ML estimates

| Crystal | Functional | Remark | Result |
|---|---|---|---|
| Sr0.5Ca0.5Zr0.75Ti0.25O3/Ba0.5Sr0.5HfO3 (substrate: K0.5Ag0.5NbO3(001)) | an ML model of a dielectric-dependent hybrid + spin-orbit coupling | this method failed a lab check | band offset VBM(Sr0.5Ca0.5Zr0.75Ti0.25O3) − VBM(Ba0.5Sr0.5HfO3) 0.11 eV |
| NaTa0.25Sb0.75O3/NaSbO3 (substrate: SrZr0.25Ti0.75O3(001)) | an ML model of a dielectric-dependent hybrid + spin-orbit coupling | this method failed a lab check | band offset VBM(NaTa0.25Sb0.75O3) − VBM(NaSbO3) 0.06 eV |
| SrZr0.25Sn0.75O3/Ba0.5Ca0.5Hf0.75Ge0.25O3 on NaNbO3(001) | an ML model of a dielectric-dependent hybrid + spin-orbit coupling | this method failed a lab check | band offset VBM(SrZr0.25Sn0.75O3) − VBM(Ba0.5Ca0.5Hf0.75Ge0.25O3) -0.27 eV |
| La0.5Y0.5Al0.5In0.5O3/NaSbO3 on Ba0.5Sr0.5TiO3(001) | an ML model of a dielectric-dependent hybrid + spin-orbit coupling | this method failed a lab check | band offset VBM(La0.5Y0.5Al0.5In0.5O3) − VBM(NaSbO3) 0.46 eV |
| Sr0.5Pb0.5TiO3/NaSbO3 (substrate: NaTa0.5Sb0.5O3(001)) | an ML model of a dielectric-dependent hybrid + spin-orbit coupling | this method failed a lab check | band offset VBM(Sr0.5Pb0.5TiO3) − VBM(NaSbO3) 2.18 eV |
| La0.5Bi0.5Ga0.5Sc0.5O3/LaScO3 (substrate: KNbO3(001)) | an ML model of a dielectric-dependent hybrid + spin-orbit coupling | this method failed a lab check | band offset VBM(La0.5Bi0.5Ga0.5Sc0.5O3) − VBM(LaScO3) 0.74 eV |
| LaAl0.25In0.75O3/KTa0.5Sb0.5O3 on Ba0.5Sr0.5ZrO3(001) | an ML model of a dielectric-dependent hybrid + spin-orbit coupling | this method failed a lab check | band offset VBM(LaAl0.25In0.75O3) − VBM(KTa0.5Sb0.5O3) 0.29 eV |
| SrZr0.75Sn0.25O3/AgNbO3 (substrate: LaScO3(001)) | an ML model of a dielectric-dependent hybrid + spin-orbit coupling | this method failed a lab check | band offset VBM(SrZr0.75Sn0.25O3) − VBM(AgNbO3) -1.38 eV |
| PbZrO3/LaAl0.5Y0.5O3 (substrate: Sr0.5Pb0.5Ti0.75Ge0.25O3(001)) | an ML model of a dielectric-dependent hybrid + spin-orbit coupling | this method failed a lab check | band offset VBM(PbZrO3) − VBM(LaAl0.5Y0.5O3) 0.97 eV |
| β-Ga2O3/β-(Al0.125Ga0.875)2O3 (substrate: β-Al0.5In0.5GaO3(001)) | an ML model of a dielectric-dependent hybrid + spin-orbit coupling | this method failed a lab check | band offset VBM(β-Ga2O3) − VBM(β-Al0.25Ga1.75O3) 0.00 eV |
| β-Al0.75In0.5Ga0.75O3/β-AlIn0.25Ga0.75O3 on β-Ga2O3(001) | an ML model of a dielectric-dependent hybrid + spin-orbit coupling | this method failed a lab check | band offset VBM(β-Al0.75In0.5Ga0.75O3) − VBM(β-AlIn0.25Ga0.75O3) 0.25 eV |
| β-Al0.5In0.25Ga1.25O3/β-Al0.75Ga1.25O3 on β-Al0.5In0.5GaO3(001) | an ML model of a dielectric-dependent hybrid + spin-orbit coupling | this method failed a lab check | band offset VBM(β-Al0.5In0.25Ga1.25O3) − VBM(β-Al0.75Ga1.25O3) 0.10 eV |
| AgTaO3/Ba0.5Pb0.5Hf0.75Ge0.25O3 (substrate: KNbO3(001)) | an ML model of a dielectric-dependent hybrid + spin-orbit coupling | this method failed a lab check | band offset VBM(AgTaO3) − VBM(Ba0.5Pb0.5Hf0.75Ge0.25O3) 0.00 eV |
| β-AlIn0.25Ga0.75O3/β-(Al0.75In0.25)2O3 (substrate: β-Ga2O3(001)) | an ML model of a dielectric-dependent hybrid + spin-orbit coupling | this method failed a lab check | band offset VBM(β-AlIn0.25Ga0.75O3) − VBM(β-Al1.5In0.5O3) 0.12 eV |
| Ca0.5Pb0.5Zr0.25Ti0.75O3/SrHfO3 (substrate: KTaO3(001)) | an ML model of a dielectric-dependent hybrid + spin-orbit coupling | this method failed a lab check | band offset VBM(Ca0.5Pb0.5Zr0.25Ti0.75O3) − VBM(SrHfO3) 1.69 eV |
| SrZr0.5Hf0.5O3/LaSc0.25Lu0.75O3 (substrate: SrSnO3(001)) | an ML model of a dielectric-dependent hybrid + spin-orbit coupling | this method failed a lab check | band offset VBM(SrZr0.5Hf0.5O3) − VBM(LaSc0.25Lu0.75O3) -0.92 eV |